A machine-learned model estimated all of the following values to approximate the stated functional; they are not calculations or measurements. Some random noise has been added.

The short answer is that the ML-r2SCAN segregation energy for a single Al interstitial at the interface that Si(001) forms with Pt (remark: an idealized interface) is about -3.9 eV.
What does ML-r2SCAN give for the interface segregation energy (lowest-energy interface site minus semiconductor bulk site) of a single Sc interstitial at the Ge(111) face beneath a layer of Y5Ge3 (remark: an idealized interface)? -2.5 eV.
In the case of S on a host lattice site at the interface of Si(001) with an overlayer of PtGe2 (remark: an idealized interface), the segregation energy (negative when the best interface site is more stable than a site inside the semiconductor) from ML-r2SCAN is about -3.0 eV.
In this work, the segregation energy (best interface site versus semiconductor bulk, negative values favour pile-up) for substitutional Te on the Si site at the junction of NiB and Si(110) (remark: an idealized interface) at the ML-r2SCAN level is about -1.8 eV.
Note that the ML-r2SCAN best-site segregation energy for an interstitial Fe atom at the interface that Si(111) forms with HfGe (remark: an idealized interface) is about -2.2 eV.
In the ML-r2SCAN description of Zn on the Si sublattice where Cu meets Si(001) (remark: an idealized interface), the best-site segregation energy is -2.0 eV.
This section concerns a single Pt interstitial sitting between the Sr film and the Si(111) surface (remark: an idealized interface), whose segregation energy (dopant energy at the best interface site minus that inside the semiconductor) in ML-r2SCAN is -2.61 eV.
The ML-r2SCAN data give the segregation energy (negative when the best interface site is more stable than a site inside the semiconductor) for a substitutional Se atom at the junction of LaIr2 and Si(110) (remark: an idealized interface) as -2.8 eV.
According to ML-r2SCAN, the dopant segregation energy (positive if the dopant prefers the semiconductor interior to every interface site) for one Li atom in an interstitial position at the interface between LaSi2 and Ge(001) (remark: an idealized interface) equals -0.52 eV.
ML-r2SCAN predicts the interfacial segregation energy for one Zn atom in an interstitial position at the Si(001) face beneath a layer of amorphous Sc0.6La0.4O1.5 (remark: an idealized interface; a learned potential made the glass) to be -2.8 eV.
This section concerns the Ga_Si substitutional defect in the interfacial region of Re/Si(110) (remark: an idealized interface), whose interface segregation energy (referenced to the dopant inside the semiconductor, negative if the best interface site attracts it) in ML-r2SCAN is -0.78 eV.
Q: What is the ML-r2SCAN best-site segregation energy (interface minus semiconductor interior) for an interstitial Cu atom where Nb3Au (relaxed from COD 1510254) meets SiGe(001) (remark: an idealized interface)? A: -1.4 eV.
For the interface segregation energy for the Hf5Ge3/Si(001) interface with the Al_Si substitutional defect (remark: an idealized interface), the ML-r2SCAN value is -1.74 eV.
Going by ML-r2SCAN, the interface segregation energy for As on a host lattice site where ZrGe2 (C49) meets SiGe(001) (remark: an idealized interface) should be about -0.41 eV.
The predicted dopant segregation energy (positive if the dopant prefers the semiconductor interior to every interface site) for a single Au interstitial in the interfacial region of Lu (hcp)/Si(001) (remark: an idealized interface), using ML-r2SCAN, is -2.77 eV.
Modelling the Nb_i defect in the interfacial region of TaMoN (relaxed from COD 1525430)/Ge(001) (remark: an idealized interface) with ML-r2SCAN, one finds that the best-site segregation energy (interface minus semiconductor interior) is about -3.5 eV.
The ML-r2SCAN prediction for the segregation energy (best interface site versus semiconductor bulk, negative values favour pile-up) of an interface between Rh2Si (Co2Si type) and Si(111) containing Se at a site normally held by Si (remark: an idealized interface) is about -2.3 eV.
Method: ML-r2SCAN; property: segregation energy (best interface site versus semiconductor bulk, negative values favour pile-up); structure: one Cl atom in an interstitial position at the W/Si(110) interface (remark: an idealized interface); value: -2.4 eV.
